Neural-network predictions (not simulated directly)

We ran ML-DFT-r2SCAN on a (001)-oriented surface of Al2CdN4Sn in #31 and found that its energy of occupied surface states above the valence band maximum is 0.308 eV. When a (100)-oriented surface of Cs2F5HfKO in #107 is calculated with ML-DFT-r2SCAN, the energy of occupied surface states above the valence band maximum is 0.286 eV. When a (0001)-oriented surface of CaF6Rh in #148 is calculated with ML-DFT-r2SCAN, the energy of occupied surface states above the valence band maximum is 0.226 eV. We ran ML-DFT-r2SCAN on a (010)-oriented surface of CaGe2O6Ti in #14 and found that its energy of occupied surface states above the valence band maximum is 0.380 eV. We ran ML-r²SCAN+U on a (010)-oriented surface of Ba2O7Si2Zn in #15 and found that its energy of occupied surface states above the valence band maximum is 0.159 eV. When a (010)-oriented surface of B3BeLiO6 in #33 is calculated with ML-DFT-r2SCAN, the energy of occupied surface states above the valence band maximum is 0.78 eV. We ran ML-r²SCAN+U on a (100)-oriented surface of CoCs3O12Y6 in #202 and found that its energy of occupied surface states above the valence band maximum is 0.241 eV. We ran ML-DFT-r2SCAN on a (301)-oriented surface of Bi6O8S4Te in #136 and found that its energy of occupied surface states above the valence band maximum is 0.226 eV.